Estimated by a model fitted to DFT

Within estimated r2SCAN+rVV10, L12-ordered CuAu3(111) on palmierite-type Sr3V2O8(0001) (remark: this method failed a lab check: work of separation) is found to have an ideal work of separation of 0.61 J m⁻². CaF2-type NiSi2(111) on hexagonal Si3N4(0001) was studied in estimated r2SCAN+rVV10 (remark: this method failed a lab check: work of separation), where its ideal work of separation equals 2.39 J m⁻². Within estimated r2SCAN+rVV10, P-31m Li2ZrF6(20-21) on Fm-3m Rb2SnCl6(110) is found to have an ideal work of separation of 0.31 J m⁻². thortveitite-type Y2Si2O7(111) covered by CuZn(110) was studied in estimated r2SCAN+rVV10 (remark: this method failed a lab check: a work of adhesion's change between two substrates), where its ideal work of separation equals 0.76 J m⁻². tetragonal CuInS2(110) on cubic KCl(110) was studied in estimated r2SCAN+rVV10, where its ideal work of separation equals 0.44 J m⁻². orthorhombic CrB(111) on hexagonal WC(10-10) was studied in estimated r2SCAN+rVV10, where its ideal work of separation equals 4.54 J m⁻². Within estimated r2SCAN+rVV10, cubic VH2(111) on orthorhombic ScGe(001) is found to have an ideal work of separation of 1.79 J m⁻². tetragonal CuAu(001) on cubic BP(110) was studied in estimated r2SCAN+rVV10 (remark: this method failed a lab check: work of separation), where its ideal work of separation equals 2.49 J m⁻². Within estimated r2SCAN+rVV10, orthorhombic YGe(001) on tetragonal V3B2(201) is found to have an ideal work of separation of 2.77 J m⁻². tetragonal FeGa3(001) on rhombohedral B(10-11) was studied in estimated r2SCAN+rVV10, where its ideal work of separation equals 2.46 J m⁻². Within estimated r2SCAN+rVV10, P4/mbm V3B2(201) on P63/mmc Zr(10-11) is found to have an ideal work of separation of 4.44 J m⁻². cubic CdTe(100) on B1 CdO(100) was studied in estimated r2SCAN+rVV10, where its ideal work of separation equals 0.64 J m⁻². tetragonal MoB(001) on half-Heusler YPtSb(100) was studied in estimated r2SCAN+rVV10 (remark: this method failed a lab check: work of separation), where its ideal work of separation equals 2.2 J m⁻². cubic LuS(100) on hexagonal NiSb(10-11) was studied in estimated r2SCAN+rVV10, where its ideal work of separation equals 2.15 J m⁻². Within estimated r2SCAN+rVV10, Pm-3m CoGa(111) on P6/mmm ThNi2(10-11) is found to have an ideal work of separation of 3.82 J m⁻². Within estimated r2SCAN+rVV10, Pm-3m TbMg(110) on Pm-3m VTc(111) is found to have an ideal work of separation of 3.21 J m⁻². Within estimated r2SCAN+rVV10, P4/mmm MnIr(101) on P6/mmm NbAu2(10-10) is found to have an ideal work of separation of 4.51 J m⁻². Within estimated r2SCAN+rVV10, Fm-3m LaMg3(110) on Cmcm ScSi(001) is found to have an ideal work of separation of 1.79 J m⁻². tetragonal AlInP2(112) [zincblende (110)] on tetragonal SnO2(100) was studied in estimated r2SCAN+rVV10, where its ideal work of separation equals 1.34 J m⁻². cubic TbHg(110) on tetragonal Zr3Ge(100) was studied in estimated r2SCAN+rVV10, where its ideal work of separation equals 2.72 J m⁻². cubic CoSi(110) on bcc Cr(100) was studied in estimated r2SCAN+rVV10, where its ideal work of separation equals 3.73 J m⁻². Imma BaPbO3(121) on Fd-3m C(110) was studied in estimated r2SCAN+rVV10, where its ideal work of separation equals 2.3 J m⁻². D03 LaMg3(110) on tetragonal FeNi(100) was studied in estimated r2SCAN+rVV10, where its ideal work of separation equals 2.99 J m⁻². tetragonal Hf3Ge2(100) on L12-ordered CuAu3(110) was studied in estimated r2SCAN+rVV10, where its ideal work of separation equals 3.61 J m⁻². Within estimated r2SCAN+rVV10, lithium niobate-type LiNbO3(11−20) covered by Li(110) (remark: this method failed a lab check: a work of adhesion's change between two substrates) is found to have an ideal work of separation of 1.69 J m⁻². 3R-CuCrO2(11-20) on hexagonal Al5C3N(0001) was studied in estimated r2SCAN+rVV10, where its ideal work of separation equals 1.67 J m⁻². face-centered cubic Au(100) on hexagonal MoSe2(0001) was studied in estimated r2SCAN+rVV10 (remark: this method failed a lab check: work of separation), where its ideal work of separation equals 0.86 J m⁻². Within estimated r2SCAN+rVV10, Pm-3n W(110) on R-3c Fe2O3(01-12) (remark: this method failed a lab check: work of separation) is found to have an ideal work of separation of 2.77 J m⁻². rhombohedral Y2C(0001) on rhombohedral NaN3(11-20) was studied in estimated r2SCAN+rVV10 (remark: this method failed a lab check: work of separation), where its ideal work of separation equals 0.72 J m⁻². Within estimated r2SCAN+rVV10, Hf(0001) on TaN-ended Ta2N(−12−11) (ε-Fe2N structure) (remark: this method has passed no lab check, and failed one on pairs that react) is found to have an ideal work of separation of 4.54 J m⁻². cubic V3Si(100) on orthorhombic PtO2(010) was studied in estimated r2SCAN+rVV10 (remark: this method failed a lab check: work of separation), where its ideal work of separation equals 5.94 J m⁻². Within estimated r2SCAN+rVV10, tetragonal WSi2(001) on rhombohedral Ni3C(10-14) is found to have an ideal work of separation of 4.89 J m⁻².